# Machine-learning estimates for possibly hypothetical materials (not calculations)

When amorphous Sb42As13Se45 is calculated with ML-r2SCAN+rVV10 (remark: a learned potential made the glass), the energy of formation is -0.1 eV/atom.
When amorphous silicon boron oxynitride (Si$_{0.85}$B$_{0.15}$O$_{0.231}$N$_{1.129}$) is calculated with ML-r2SCAN+rVV10 (remark: a learned potential made the glass), the energy of formation is -1.3 eV/atom.
We ran ML-r2SCAN on Fe$_{0.81}$B$_{0.15}$Al$_{0.04}$ metallic glass (remark: a learned potential made the glass) and found that its energy of formation is 0.0 eV/atom.
We ran ML-r2SCAN+rVV10 on a-In$_{0.45}$Hf$_{0.32}$Si$_{0.23}$O$_{x}$ (remark: a learned potential made the glass) and found that its energy of formation is -2.7 eV/atom.
We ran ML-r2SCAN+rVV10 on amorphous Al72B21Zr7 oxide (remark: a learned potential made the glass) and found that its energy of formation is -3.1 eV/atom.
When a-As$_{0.52}$Se$_{0.48}$ is calculated with ML-r2SCAN+rVV10 (remark: a learned potential made the glass), the energy of formation is 0.0 eV/atom.
When amorphous Fe51Co37P12 oxide is calculated with ML-r2SCAN+rVV10 (remark: a learned potential made the glass), the energy of formation is -2.0 eV/atom.
When Co$_{0.62}$Y$_{0.24}$Hf$_{0.14}$ metallic glass is calculated with ML-r2SCAN (remark: a learned potential made the glass), the energy of formation is 0.0 eV/atom.
We ran ML-r2SCAN+rVV10 on a-Zr$_{0.88}$Ta$_{0.06}$Si$_{0.06}$O$_{x}$ (remark: a learned potential made the glass) and found that its energy of formation is -3.6 eV/atom.
We ran ML-r2SCAN+rVV10 on a-Zr$_{0.7}$Te$_{0.18}$Ti$_{0.07}$Nb$_{0.05}$O$_{x}$ (remark: a learned potential made the glass) and found that its energy of formation is -3.1 eV/atom.
When a-Sn$_{0.49}$Zn$_{0.29}$Zr$_{0.12}$In$_{0.1}$O$_{x}$ is calculated with ML-r2SCAN+rVV10 (remark: a learned potential made the glass), the energy of formation is -2.0 eV/atom.
We ran ML-r2SCAN+rVV10 on a-Ta$_{0.63}$Zr$_{0.37}$O$_{x}$ (remark: a learned potential made the glass) and found that its energy of formation is -3.2 eV/atom.
When a-Si$_{0.53}$Ca$_{0.41}$Al$_{0.06}$O$_{x}$ is calculated with ML-r2SCAN+rVV10 (remark: a learned potential made the glass), the energy of formation is -3.2 eV/atom.
When a-S$_{0.72}$As$_{0.28}$ is calculated with ML-r2SCAN+rVV10 (remark: a learned potential made the glass), the energy of formation is 0.0 eV/atom.
We ran ML-r2SCAN+rVV10 on a-HfTeO$_{x}$ (Hf:Te = 73:27) (remark: a learned potential made the glass) and found that its energy of formation is -3.0 eV/atom.
When a-Nb$_{0.58}$W$_{0.23}$Zr$_{0.19}$O$_{x}$ is calculated with ML-r2SCAN+rVV10 (remark: a learned potential made the glass), the energy of formation is -2.8 eV/atom.